Surrogate-model predictions

crystal & functional & remark & work of separation [J/m²] \\
\hline
I4/mcm Ir3Si(110) on a Pm-3m NbRh3(100) substrate & surrogate r²SCAN+rVV10 & - & 7.06 \\
P6/mmm ZrB2(10-11) on P42/mnm FeGa3(101) & surrogate r²SCAN+rVV10 & this method failed a lab check: work of separation & 3.6 \\
Pm-3m TmMg(110) on a P-3m1 Rb2PtC2(10-10) substrate & surrogate r²SCAN+rVV10 & this method failed a lab check: work of separation & 0.58 \\
Li(110) on TiSi(001) (FeB structure) & surrogate r²SCAN+rVV10 & this method has passed no lab check, and failed one on pairs that react & 1.88 \\
Pm-3m ScPt3(111) on a P-62m Pd2Ge(11-21) substrate & surrogate r²SCAN+rVV10 & - & 3.24 \\
P-31m Ta2N(10-10) on a Cmcm DyCl3(001) substrate & surrogate r²SCAN+rVV10 & this method failed a lab check: work of separation & 1.13 \\
P4/mmm BaNb4O6(001) on a P4/nmm BiOF(001) substrate & surrogate r²SCAN+rVV10 & this method failed a lab check: work of separation & 0.92 \\
I4/m Ti4O5(101) on I41md TaAs(001) & surrogate r²SCAN+rVV10 & - & 3.59 \\
F-43m BeTe(110) on a C2/c Ta2O5(100) substrate & surrogate r²SCAN+rVV10 & - & 0.6 \\
P42/nmc ZrO2(001) on a P4/mbm KAlF4(001) substrate & surrogate r²SCAN+rVV10 & - & 0.18 \\
I41/amd WB(112) on a P4/mmm TiAlN2(001) [rock salt (100)] substrate & surrogate r²SCAN+rVV10 & - & 2.65 \\
R32 Ni3S2(10-11) on a P4/mmm TiAl(110) substrate & surrogate r²SCAN+rVV10 & - & 3.11 \\